Approximate values: calculated results with some random noise added.

Note that the approximate HSE binding energy (positive if they attract) (between neutral defects) for the N_i-C_Si associate in Si is about 0.98 eV.
For the Se_P-O_P associate in InP, the metastable transition level above valence band (+2/+1) expected from approximate HSE is 1.2 eV.
Within approximate r²SCAN, the transition level above valence band (0/-1) for Mg_Ge in hexagonal GeO2 (remark: the host may rearrange around Mg_Ge(0)) comes to 1.4 eV.
With the approximate r2SCAN (VASP, relaxed) functional, the segregation energy from the bulk for substitutional Sb on Ge site 3 of plane 4, with 2 Ge and 2 Si nearest neighbors, in sample 22 of an amorphous Ti0.50(Si,Ge)0.50 contact to Si0.5Ge0.5 works out to -0.4 eV.
At the approximate HSE06 + spin-orbit coupling level, the shift of the electron barrier for the gallium dopant replacing silicon at site 2 of atomic plane 3 (coordinated by 4 Si) at the interface between silicon and amorphous Ti0.50Si0.50, sample 22 is 0.6 eV.
For a system consisting of a substitutional As impurity (Ge or Si site) at the Si0.75Ge0.25-on-Si(001) interface (0.84 × 10¹⁴ atoms per square centimeter) (remark: the alloy is an ordered stand-in), the approximate r²SCAN segregation energy (from the interior of Si) is about -0.05 eV.
At the approximate r2SCAN+rVV10 with HSE06 band edges level, the conduction offset (film less substrate) for P4mm PbTiO3(100) on F-43m GaSb(110) is about 0.7 eV.
The approximate r²SCAN segregation energy (from the interior of Si) for a substitutional Tl impurity (Ge or Si site) at the Si0.75Ge0.25-on-Si(001) interface (1.69 × 10¹⁴ atoms per square centimeter) (remark: the alloy is an ordered stand-in) is about -0.07 eV.
System: Be in place of Al or Ga at the interface of AlN on GaN(0001) (2.85×10¹⁴ per cm²); functional: approximate r²SCAN; segregation energy (from the interior of GaN): -0.10 eV.
[approximate r2SCAN with HSE06 band edges] The electron barrier for the Er5Si3/H-terminated diamond(110) interface (remark: this method failed its lab check; 4f levels left out) is 4.5 eV.
Property: migration barrier (along [0 1 0]); system: vacancy-mediated F diffusion on the O sublattice in β-Ga2O3 (singly positive); approximate r²SCAN value: 3.16 eV.
For reference, the approximate HSE shift of the band offsets (In0.25Ga0.75As less GaAs) for In0.25Ga0.75As on (001) GaAs with N substitution for As at the interface (1.56 × 10¹⁴ atoms per square centimeter) is 0.04 eV.
Next is the Ta_Hf-Al_Hf associate in monoclinic HfO2 (remark: the host may rearrange around Al_Hf–Ta_Hf(+2)), where approximate r²SCAN puts the transition level above valence band (+2/+1) at 0.1 eV.
For the Vac_Al-C_Al associate in α-Al2O3 (R-3c, rhombohedral) (remark: C_Al–v_Al(-3) may not be converged; C_Al–v_Al(-4) may not be converged), approximate HSE gives the transition level below conduction band (-3/-4) as about 1.6 eV.
